This document contains no calculations or measurements, only machine-learned estimates of what each named method would give. Some random noise has been added.

With exchange and correlation described by estimated r²SCAN, the segregation energy per atom (most stable interface position minus a position inside the semiconductor) for zinc on a host lattice site at the silicon(100) face beneath a layer of copper diselenide (remark: an idealized interface) is about -1.63 eV.
Method: estimated HSE06; property: binding energy (positive if they attract) (between neutral defects); structure: the Li_i-In_Si associate in diamond cubic elemental silicon; value: 1.3 eV.
The predicted relaxed film-substrate work of separation for the indium(101)/lithium niobate-structured lithium niobate (11-20) interface after the addition of 11.0 atoms of boron per square nanometre (remark: this method failed a lab check: a work of adhesion's change between two substrates), using estimated r2SCAN+rVV10, is 0.9 J/m2.
We report the estimated HSE06 binding energy (positive if they attract) (between neutral defects) for N on As's site next to Si on B's site in cubic BAs (F-43m) as 2.1 eV.
For a substitutional vanadium impurity at the silicon site complexed with a substitutional oxygen impurity at the germanium site in zinc-blende Si0.5Ge0.5 (F-43m, long-range-ordered alloy), the complex binding energy for neutral pair from neutral constituents (> 0 is attractive) at the estimated HSE06 level of theory is 1.9 eV.
The table lists the estimated r²SCAN segregation energy (final minus initial energy as the dopant leaves the semiconductor interior for the best interface site) for chromium at an interstitial site at the junction of ScRh₃ and silicon(100) (remark: an idealized interface) as -1.2 eV.
Note that the estimated HSE06 association energy for neutral defects (positive = bound) for Li on Si's site next to Sc on Si's site in zinc-blende SiGe (F-43m, an ordered alloy) is 2.1 eV.
Estimated HSE06 | a copper–zirconium defect pair (Cu_{i}–Zr_{Si}) in zinc-blende Si0.5Ge0.5 (ordered alloy structure) | binding energy Eb for neutral defects (positive means attraction) | 2.68 eV
With exchange and correlation described by estimated HSE06, the association energy (neutral defects, energy released on pairing) for Ba on Si's site next to interstitial Pt in diamond cubic Si (Fd-3m) is 2.80 eV.
The value we adopt for the estimated HSE06 binding energy (neutral pair from neutral constituents, energy cost of separating the pair) of Cl on O's site next to Pd on Sn's site in alpha-SnO (P4/nmm) is 2.5 eV.
